Surrogate-model predictions

formula	functional	remark	W_sep [J/m²]
Pnma BaH2(001) on R3m InSe(0001)	ML-estimated r²SCAN+rVV10	-	0.38
Ti₅Si₃ (101̄0)/YAg (100) junction	ML-estimated r²SCAN+rVV10	-	2.94
YGa₂ (0001)/V₃B₄ (001) junction	ML-estimated r²SCAN+rVV10	-	3.27
P63/mmc AuSn(10-10) on Pa-3 CuS2(100)	ML-estimated r²SCAN+rVV10	-	0.82
Ni₃Ge (110)/Li₂S (111) junction	ML-estimated r²SCAN+rVV10	this method failed a lab check: work of separation	1.78
PrMg (100)/ScB₂ (101̄1) junction	ML-estimated r²SCAN+rVV10	-	2.22
Ir (111) on a MoSi-terminated Mo₃Si (001) (A15 structure) substrate	ML-estimated r²SCAN+rVV10	this method has passed no lab check, and failed one on pairs that react	4.83
Zn (0001) on a La₂SiO₅ (100) (X1 oxyorthosilicate structure) substrate	ML-estimated r²SCAN+rVV10	this method failed a lab check: a work of adhesion's change between two substrates	0.77
NiB (111)/GeS (100) junction	ML-estimated r²SCAN+rVV10	this method failed a lab check: work of separation	0.67
Cr₅B₃ (101)/cubic La (110) junction	ML-estimated r²SCAN+rVV10	-	3.51
Ba(110) on Zr-ended SrZrO3(010) (orthorhombic perovskite structure)	ML-estimated r²SCAN+rVV10	this method failed a lab check: a work of adhesion's change between two substrates	1.31
CuInSe₂ (101)/Na₂Te (110) junction	ML-estimated r²SCAN+rVV10	-	0.55